Values estimated by a neural network for real and hypothetical materials.

We ran ML-HSE06 on PuBr$_{2}$Cl$_{2}$ (Cmmm, #65) and found that its predicted band gap is 1.99 eV.